Properties predicted by machine learning:

crystal  symmetry  system  functional  energy required to interchange two atoms on nearby lattice sites [eV]
Nb$_{3}$Ru$_{4}$Al$_{8}$  Fm-3m  Nb_Ru–Ru_Nb double antisite, charge: 0  ML-r²SCAN  1.17
CuZn$_{2}$TlTe$_{4}$  I-42m  Cu_Zn–Zn_Cu double antisite, charge: 0  ML-r2SCAN+rVV10  0.07
Sc$_{2}$FeGe$_{2}$  C2/m  Fe_Ge–Ge_Fe double antisite, charge: 0  ML-r²SCAN  1.91
Ni$_{3}$Ir  Pm-3m  Ni_Ir–Ir_Ni double antisite, charge: 0  ML-r²SCAN  -0.01